Surrogate-model predictions

Calculations on SrGa4(112)/Ti(0001) with ML-estimated r²SCAN+rVV10 yield a work of separation of 2.8 J m-2.